Surrogate-model predictions

{"compound": "delafossite PtCoO₂ (011̄2) on top of orthorhombic KCuO₂ (110)", "method": "ML-r2SCAN+rVV10", "remark": "this method failed a lab check: work of separation", "work of separation [J/m²]": 0.89}
{"compound": "TaN (101̄1) [P6̄2m] on top of face-centered cubic Ag (100)", "method": "ML-r2SCAN+rVV10", "work of separation [J/m²]": 1.99}
{"compound": "hexagonal PtSn (101̄1) on top of cubic SrZrO₃ (100)", "method": "ML-r2SCAN+rVV10", "remark": "this method failed a lab check: work of separation", "work of separation [J/m²]": 1.34}
{"compound": "cubic YMg (110) on top of orthorhombic perovskite GdGaO₃ (100)", "method": "ML-r2SCAN+rVV10", "remark": "this method failed a lab check: work of separation", "work of separation [J/m²]": 2.45}